{"compound": "(103) In2Cr2ThC surface", "space_group": "No. 123", "method": "ML-r2SCAN+rVV10", "surface formation energy [J m-2]": 1.56}
{"compound": "KNb0.25Sb0.75O3/Ba0.5Pb0.5HfO3, strained to Ba0.5Sr0.5HfO3 (001)", "method": "an ML model of a dielectric-dependent hybrid + spin-orbit coupling", "remark": "this method failed a lab check", "conduction-band edge of Ba0.5Pb0.5HfO3 above that of KNb0.25Sb0.75O3 [eV]": 2.71}
{"compound": "Co", "space_group": "Fm-3m", "system": "dilute Mg solute", "method": "ML-r2SCAN", "solution energy referenced to the solute's elemental chemical potential [eV]": 0.68}
{"compound": "ordered Cd0.5Zn0.5Te0.5Se0.5", "space_group": "No. 9", "method": "ML-r2SCAN+rVV10", "remark": "without LO-TO splitting", "top zone-centre optical mode [1/cm]": 204}
{"compound": "H5Gd4Ge4O16F", "space_group": "No. 82", "method": "ML-r2SCAN", "remark": "without LO-TO splitting", "top zone-centre optical mode [1/cm]": 3593}
{"compound": "MnAl3NOF12", "space_group": "R3m", "method": "ML-r2SCAN+rVV10", "K_0 [GPa]": 69}
{"compound": "monolayer PdSe2 on Os(0001)", "method": "ML-r2SCAN+rVV10 with HSE06 band edges", "remark": "this method failed a lab check", "n-type barrier height [eV]": 1.10}
{"compound": "Cr7V2Sc14O47", "space_group": "No. 19", "method": "ML-r2SCAN", "ε_∞": 4.54}
{"compound": "In2GeSe", "space_group": "I-42d", "method": "ML-r2SCAN+rVV10", "mean linear CTE at room temperature [×10⁻⁶ K⁻¹]": 6.6}
{"compound": "AlInSnTe", "space_group": "I-42d", "system": "temperature: 300", "method": "ML-r2SCAN", "r2SCAN-BTE orientationally averaged lattice thermal conductivity at room temperature in the isotopically pure limit [W/m-K]": 8.0}
{"compound": "V2AlC(0001) [P6_3/mmc]/V3Ge(111) [Pm-3n]", "method": "ML-r2SCAN+rVV10", "remark": "this method failed a lab check", "work of separation [J m-2]": 4.91}
{"compound": "ZrAl2", "space_group": "P42/nmc", "system": "(001) surface", "method": "ML-r2SCAN", "vacuum work function [eV]": 4.13}
{"compound": "ZnLiGe", "space_group": "No. 187", "method": "ML-r2SCAN", "unscreened plasma frequency ω_p from the r²SCAN functional [eV]": 4.85}
{"compound": "Cr2TeC", "space_group": "No. 166", "method": "ML-r2SCAN", "remark": "without LO-TO splitting", "top zone-centre optical mode [1/cm]": 625}
{"compound": "ZrSi2(001) [Cmcm] on a TbN(100) [Fm-3m] substrate, lattice match 2", "method": "ML-r2SCAN+rVV10 with HSE06 band edges", "remark": "this method failed a lab check; 4f levels left out", "n-type barrier height [eV]": -0.26}
{"compound": "Mo7Fr2Cl24O3F6", "space_group": "No. 7", "method": "ML-r2SCAN+U+rVV10", "hole effective mass [m_e]": 17.2}
{"compound": "RbNaZrBr6", "space_group": "P-31c", "method": "ML-r2SCAN+U", "electron effective mass m* [m_e]": 13.0}
{"compound": "Co(0001) on PtCoO2(01−12) (delafossite structure)", "method": "ML-r2SCAN+rVV10", "remark": "this method failed a lab check", "work of separation [J m-2]": 2.72}
{"compound": "KZnF3(110) [Pm-3m]/LaTaO4(011) [P2_1/c]", "method": "ML-r2SCAN+rVV10 with HSE06 band edges", "valence-band edge of KZnF3 above that of LaTaO4 [eV]": -1.40}
{"compound": "InPtPdLa", "space_group": "No. 186", "method": "ML-r2SCAN", "G-modulus [GPa]": 31.8}
{"compound": "LaAlO3/SrHfO3 on NaNbO3(001)", "method": "an ML model of a dielectric-dependent hybrid + spin-orbit coupling", "remark": "this method failed a lab check", "valence-band edge of LaAlO3 above that of SrHfO3 [eV]": 0.40}
{"compound": "Mg2O3", "space_group": "No. 57", "system": "Mg vacancy (Vac_Mg) diffusion, ion charge: 2, path: the easiest", "method": "ML-HSE06 on a learned potential's paths", "migration energy [eV]": 1.14}
{"compound": "GeS2", "space_group": "Pnma", "method": "ML-HSE06", "estimated energy gap [eV]": 2.02}
{"compound": "Al4TaNb3O16", "space_group": "Pm", "system": "(101) surface", "method": "ML-r2SCAN", "IP [eV]": 7.65}